Estimates, from a fitted model

Columns: ML-estimated shear modulus [GPa]; ML-estimated Debye temperature [K]; ML-estimated temperature of fusion [K]; ML-estimated average volume per atom [Å³]; ML-estimated thermal conductivity λ [W m⁻¹ K⁻¹]
Ti0.885Cr0.028B0.084O0.0018, 59, 420, 1600, 16.24, 6.2
Sr3CeInHg6, 19.2, 150, 1000, 27.6, 10.4
SrIn3AsSe4, 17.8, 200, 1300, 28.4, 0.83
TaHfMo (Im-3m), 61, 260, 2600, 18.59, 27.8
PtNa2Si2, 27.0, 290, 1200, 20.3, 10.3
Ta3Tl (Pm-3n), 53, 190, 2000, 18.51, 10.0
SrSc2Tb2O7, 83, 500, 2400, 13.17, 1.89
CMgTi3, 84, 550, 1900, 15.22, 19.0